These notes report only estimates from a machine-learned model of what the named methods would give, not calculations or measurements. Some random noise has been added.

Method: surrogate r2SCAN+rVV10; property: impurity-modified work of separation; structure: an overlayer of TiN(001) on rock salt-type TaN(110) with 13.8 Cr atoms per square nanometre at the buried interface (remark: this method has passed no lab check, and failed one on pairs that react); value: about 3.2 J/m2.
The value we adopt for the surrogate r2SCAN+rVV10 relaxed work of adhesion of the Ni(001)/PtCoO2(01-12) (delafossite structure) stack with S impurities at 1.4e15 cm⁻² between the layers (remark: this method has passed no lab check, and failed one on pairs that react) is 1.0 J/m2.
Note that the surrogate r2SCAN relaxed work of separation for Mg(0001) in contact with V-ended A15-type V3Si(001) across an interface containing B at 0.83 monolayer coverage (remark: not checked against measurements) is 2.15 J/m2.
If surrogate r2SCAN is used for V(110) bonded to HfC(110) (rock salt structure) with Mn at 7.7 atoms per nm² in between (remark: not checked against measurements), the resulting work of separation is 4.8 J/m2.
Applied to the Ir(001)-on-Ta2O5(110) (B-type pentoxide structure) interface carrying 10.9 H atoms per square nanometre (remark: not checked against measurements), surrogate r2SCAN gives the relaxed work of separation (impurity left on the energetically preferred surface) as about 0.58 J/m².
Note on the interface between Au(001) and delafossite-type PtCoO2(01-12) containing 13.9 atoms of P per square nanometre (remark: this method has passed no lab check, and failed one on pairs that react): work of separation (relaxed, with the impurity staying on whichever surface gives the lower energy) with surrogate r2SCAN+rVV10 is 1.85 J/m2.
If you need the interfacial work of separation for the In(101)/Al-ended aluminium diboride-type AlB2(0001) junction incorporating an amount of F equivalent to 0.86 ML (remark: not checked against measurements), surrogate r2SCAN gives about 0.46 J/m².
The surrogate r2SCAN data give the relaxed interfacial work of separation for In(101) on B-ended MgB2(0001) (aluminium diboride structure) with 2.7e14 atoms/cm² of Al between them (remark: not checked against measurements) as about 1.4 J/m2.
This section concerns an interface holding 8.1 atoms/nm² of Cl between NiAl(110) and Co2Si-type Ni2Si(210) (remark: this method has passed no lab check, and failed one on pairs that react), whose relaxed film-substrate work of separation in surrogate r2SCAN+rVV10 is about 0.60 J/m².
Turning to the Sb(0001)/La2SiO5(100) (X1 oxyorthosilicate structure) boundary decorated with 13.3 atoms/nm² of Ti (remark: not checked against measurements), the surrogate r2SCAN work of separation amounts to 0.14 J/m².
Method: surrogate r2SCAN+rVV10; property: relaxed separation energy per unit area; structure: a film of Pd(001) on ZrO2(-111) (baddeleyite structure) with 1.1e15 F atoms per square centimetre at the interface (remark: this method failed a lab check: a work of adhesion's change between two substrates); value: about 1.82 J/m².
This section concerns Sn(100) deposited over an amount of B equivalent to 1.08 ML on rock salt-type SrO(110) (remark: not checked against measurements), whose work of separation after relaxation in surrogate r2SCAN is 0.9 J/m2.
When C40-type TaSi2(11-21) covered first with 3.5e14 F atoms per square centimetre and then with Al(001) (remark: not checked against measurements) is treated with surrogate r2SCAN, the relaxed separation energy per unit area is 1.5 J/m².
For a system consisting of tungsten carbide-type MoC(10-10) coated with Pd(001), with N impurities at 6.8e14 cm⁻² at the boundary (remark: this method has passed no lab check, and failed one on pairs that react), the surrogate r2SCAN+rVV10 relaxed adhesion energy (work per area to split the interface, minimized over which surface keeps the impurity) is about 2.8 J/m2.
In this work, the relaxed interfacial work of separation for the Au(111)/B-ended rhenium diboride-type ReB2(0001) boundary decorated with 2.0e14 H atoms per square centimetre (remark: not checked against measurements) at the surrogate r2SCAN level is about 0.7 J/m2.
The work of separation obtained with surrogate r2SCAN for the Pd(001)/In2O3(110) (bixbyite structure) stack with F at a coverage of 0.22 ML between the layers (remark: not checked against measurements) is 0.98 J/m2.
Surrogate r2SCAN+rVV10 | Sr(111) bonded to anti-CdI2-type Ta2C(01-11) with O at a coverage of 3/4 ML in between (remark: this method has passed no lab check, and failed one on pairs that react) | relaxed work of separation (cost per unit area of detaching the film, with the impurity on the more favourable face) | 1.54 J/m2
Evaluating the work of adhesion (energy per area to part the interface into relaxed surfaces, leaving the impurity where the energy is lower) for Mo2N(100) (anti-anatase structure) covered first with N at 1.14 monolayer coverage and then with Bi(0001) (remark: this method has passed no lab check, and failed one on pairs that react) with surrogate r2SCAN+rVV10 gives 0.6 J/m².
